formula, symmetry, case, theory, remark, result
Ta5Si3, I4/mcm, -, ML-r²SCAN, -, mean linear thermal expansion at 300 K 6 ppm/K
amorphous Sb24Se68S8, -, -, ML-r²SCAN+rVV10, a learned potential made the glass, Young's modulus 17 GPa
ZnTe/Zn0.5625Mg0.4375S0.4375Te0.5625 heterojunction grown on In0.25Al0.75Sb(001), -, -, ML-HSE06 + SOC, this method failed a lab check, electron barrier from the first layer into the second -0.3 eV
V2GaC(0001)/MgBr2(0001), -, -, ML-r²SCAN+rVV10 with HSE06 band edges, this method failed a lab check, electron barrier 1.1 eV
RuCoGaAl, Pmmm, -, ML-r²SCAN, -, plasma frequency 4.8 eV
O2 W1, P42/mnm, (102) slab, ML-r²SCAN, -, ionization energy 4.5 eV
Sn(100) coating on Na2O(111), -, -, ML-r²SCAN+rVV10 with HSE06 band edges, -, electron barrier 2.1 eV
Ca1 N1 Ni1 Si1, P4/nmm, (001) slab, ML-r²SCAN, -, surface energy 1.0 J/m2
Ge12 Mn2 Mo3 Ni10 Pt3, P4/mmm, -, ML-r²SCAN, -, shear modulus 63 GPa
ZnInPSe, R3m, -, ML-HSE, -, predicted band gap 1.7 eV
Sc4HfN5, Immm, "Hf and Sc on each other's sites, charge: 0", ML-r²SCAN, -, energy to exchange two nearby atoms -0.2 eV
As1 Cr4 In2 O13 Y1, P-3c1, -, ML-r²SCAN+rVV10, -, energy of formation -2.2 eV/atom